| Compound | Symmetry | Method | Birefringence at 589 nm |
|---|---|---|---|
| Fr2LiScBr6 | R-3m | ML-r2SCAN+rVV10 shifted to the HSE06 gap | 0.0062 |
| BaLaCuSe2S | Cmcm, #63 | ML-r2SCAN+rVV10 shifted to the HSE06 gap | 0.095 |
| Cs2LaTa6O3At15 | P-31c, #163 | ML-r2SCAN+rVV10 shifted to the HSE06 gap | 0.233 |
| Cs8TcMo3H8F16 | P-1, #2 | ML-r2SCAN+rVV10 shifted to the HSE06 gap | 0.032 |
| KFePF6 | C2, #5 | ML-r2SCAN+U shifted to the HSE06 gap | 0.028 |
| C2O8B2CoBr4S2 | Cc | ML-r2SCAN+rVV10 shifted to the HSE06 gap | 0.167 |
| KAgCrO4 | P31c, #159 | ML-r2SCAN shifted to the HSE06 gap | 0.044 |
| In2LaCrTe6 | C2/c, #15 | ML-r2SCAN+rVV10 shifted to the HSE06 gap | 0.42 |
| Mg4(AsO3)2(SO4) | P2_1/c, #14 | ML-r2SCAN shifted to the HSE06 gap | 0.0223 |
| BiCdSbO6 | Cc, #9 | ML-r2SCAN+U shifted to the HSE06 gap | 0.116 |
| C9H4N3OSLi | P2_1/c, #14 | ML-r2SCAN+rVV10 shifted to the HSE06 gap | 0.70 |
| Ba3MnSn2O9 | P-3m1 | ML-r2SCAN+U shifted to the HSE06 gap | 0.0117 |
| KTa3O6(SO3)2 | Ccce | ML-r2SCAN shifted to the HSE06 gap | 0.147 |
| Li2HgI4 | I-42m, #121 | ML-r2SCAN+U+rVV10 shifted to the HSE06 gap | 0.0187 |
| Sr2BaO2(CO3) | P-1, #2 | ML-r2SCAN shifted to the HSE06 gap | 0.048 |
| GdCu2BaO4 | P-3m1, #164 | ML-r2SCAN shifted to the HSE06 gap | 0.213 |